# Values estimated by a neural network for known or invented materials

crystal  symmetry  theory  conduction band spin splitting parameter αc [eV Å]
Sr₅Si₂P₆  C2/c  ML-r2SCAN with spin–orbit coupling  0.0000
C₁₀H₁₄MnN₆O₄  C2/c  ML-r2SCAN with spin–orbit coupling  0.0000
K₂Ag₂ZrSe₄  C222  ML-r2SCAN with spin–orbit coupling  0.0770
C₅H₉TiO  P2₁/c  ML-r2SCAN with spin–orbit coupling  0.0000